Estimated by a model fitted to DFT

| formula | symmetry | system | functional | remark | result |
|---|---|---|---|---|---|
| o-HfO2 | Pca2_1, orthorhombic | N dopant on an O site paired with a Hf vacancy defect | ML-HSE06 hybrid DFT | shallow levels aren't counted | E(-/3-) - E_VBM 2.95 eV |
| Ga1 In1 O4 Zn1 | P2/m, monoclinic | Ti dopant on an In site paired with an Y dopant on a Zn site, an ordered alloy | ML-predicted HSE06 hybrid DFT | - | E_b (Ti_In^{+} + Y_Zn^{+} -> (Ti_In–Y_Zn)^{2+}, energy released on pairing) -0.13 eV |